Estimates, from a fitted model

# ML-estimated modulus of compression [GPa]; ML-estimated volume per atom [Å³ per atom]; ML-estimated Debye temperature [K]; ML-estimated room-temperature thermal conductivity [W/(m K)]
Ba₂Mg₂Ru(SeO)₂: 62 20.8 252 1.51
V5Ru: 200 13.60 440 39.5
iron titanium oxide Fe₁.₉₄Ti₀.₀₆O₃: 210 10.19 575 8.8
K₁.₀₈Na₀.₉₂MgC₂O₆: 56 11.70 472 2.29
AsS₄Sb: 20 24.0 205 1.54
SiGeO3: 29 14.06 401 8.5
titanium aluminum erbium carbide Ti₃Al₀.₉₉Er₀.₁₁C₁.₈: 160 13.16 708 28.6
NbFeSi₃O₁₀: 90 12.97 544 3.28
TaNbCo2O8: 190 11.15 510 3.35
TaBi2: 80 25.4 196 8.4
W0.95Mo0.05P: 250 14.45 464 20.2
strontium cadmium mercury telluride Sr₂CdHg₉Te₁₂: 40 32.6 138 0.400
Ca(TeS₃)₂: 20 25.7 197 1.27
sodium carbide Na₄C₂₄: 100 10.43 584 89
Pm-3m Sc0.62Zr0.4F3.38: 62 16.18 437 6.1
LuRh2Ge: 170 16.02 303 19.9
I4/mmm Zn2Si2Ho: 90 17.51 366 24.8
Al0.18Fe0.82O2H: 140 8.66 604 5.8
potassium calcium oxide K₂Ca₂O₃: 59 17.98 424 3.30
intermetallic Hf₂Ru: 150 18.89 267 25.4
zirconium titanium oxide Zr₂.₄Ti₁.₆O₃: 190 13.02 501 6.2
NaDy(GeO₃)₂: 90 13.15 425 3.04
NH₄P₄O₆Br: 18 13.39 275 1.84
CoAgMo2O8: 90 12.93 308 1.42